Estimates for ideal, clean interfaces

{"compound": "4H SiC(101̄0) deposited on Pmn2₁ Cu₂HgSiS₄(110)", "method": "ML-estimated r2SCAN+rVV10", "work of separation per unit area [J m-2]": 1.8}
{"compound": "P6/mmm AlB₂(0001) deposited on P2₁/c Ba₂TiO₄(010)", "method": "ML-estimated r2SCAN+rVV10", "remark": "this method failed a lab check: work of separation", "work of separation per unit area [J m-2]": 0.9}
{"compound": "Fm3̄m Xe(111) deposited on R3̄m Ba₃V₂O₈(0001)", "method": "ML-estimated r2SCAN+rVV10", "work of separation per unit area [J m-2]": 0.2}
{"compound": "Ni(111) on Sr-ended SrZrO3(010) (orthorhombic perovskite structure)", "method": "ML-estimated r2SCAN+rVV10", "remark": "this method failed a lab check: a work of adhesion's change between two substrates", "interface separation energy [J m-2]": 1.3}
{"compound": "Pm-3m Sr3SnO(110) on P42/mmc PtS(101)", "method": "ML-estimated r2SCAN+rVV10", "remark": "this method failed a lab check: work of separation", "work of separation per unit area [J m-2]": 1.7}
{"compound": "C2/m TaAs₂(201̄) deposited on P6₃/mmc Pt₂Si₃(0001)", "method": "ML-estimated r2SCAN+rVV10", "work of separation per unit area [J m-2]": 1.9}
{"compound": "P6̄m2 NbN(101̄1) deposited on P6₃/mmc Mg(101̄1)", "method": "ML-estimated r2SCAN+rVV10", "work of separation per unit area [J m-2]": 2.2}
{"compound": "R3̄m RbLuO₂(0001) deposited on Fm3̄m CaF₂(111)", "method": "ML-estimated r2SCAN+rVV10", "work of separation per unit area [J m-2]": 0.2}
{"compound": "Fm-3m Pd(100) on Pnma Sb2S3(100)", "method": "ML-estimated r2SCAN+rVV10", "remark": "this method failed a lab check: work of separation", "work of separation per unit area [J m-2]": 1.8}